Estimates, from a fitted model

For each compound: ML-estimated thermal conductivity [W/(m K)]; ML-estimated formation energy [eV/atom]
Al0.1Ga0.9N, 32, -0.8
CaLa4O12Si2Zn, 2.2, -3.5
MgMn0.96Co0.04P2O7, 2.8, -2.7
Y2.964Pb0.036Fe5O12 (Ia-3d, No. 230), 6.3, -2.6
O2Si3Te6, 1.6, -0.63
Ba2Zn3P2O2, 2.2, -1.5
ClMn3S4 (P-1, No. 2), 1.9, -0.9
Ca2.88Fe0.09Mn0.03Al2Si2.85Ge0.15O12, 6.2, -3.4
CsLuO8Te2, 2.5, -1.9
Ca3GaSb3, 1.5, -0.9
Zn0.74Cd2.26P2, 2.1, -0.25
CoGa2 (Fddd, No. 70), 30, -0.25
NiGa2S3.68Te0.32, 3.6, -0.79
HoV4HO12, 2.6, -2.5
Al0.72B0.28N, 19, -1.5
SnS0.09Se0.91, 1.2, -0.45